# Approximate values from a learned model for materials that may not exist (not first-principles results)

## lanthanum indium oxide (La5In3O) [I4/mcm, No. 140]
ML-r²SCAN results
bulk modulus B: 48.2 GPa

## bismuth osmium oxide (Bi2OsO6) [P-1, No. 2]
ML-r²SCAN results
bulk modulus B: 81 GPa

## yttrium mercury gallium sulfide (YHgGaS4) [Imma, No. 74]
ML-r²SCAN results
bulk modulus B: 69 GPa

## thallium copper tantalum sulfide (Tl3Cu3Ta2S8) [C2, No. 5]
ML-r²SCAN+rVV10 results
bulk modulus B: 26.1 GPa

## Ta2Al3Ag4Ru4Se3 [P3m1]
ML-r²SCAN results
bulk modulus B: 86 GPa

## HfRu6P4 [P6/mmm]
ML-r²SCAN results
bulk modulus B: 257 GPa

## TiNiPt3 intermetallic [C2/m, No. 12]
ML-r²SCAN results
bulk modulus B: 237 GPa

## iron gallium telluride (Fe4GaTe) [P-62m, No. 189]
ML-r²SCAN+rVV10 results
bulk modulus B: 76 GPa